Surrogate-model predictions

- film of NbIr3(111) (Pm-3m) on Sb2Te3(0001) (R-3m): ML-predicted r²SCAN+rVV10 (remark: this method failed a lab check: work of separation) work of separation 1.82 J/m²